Properties predicted by machine learning.

compound  space group  method  bulk modulus [GPa]
Sr9Sc2V7O24  P212121  ML-r²SCAN+U+rVV10  151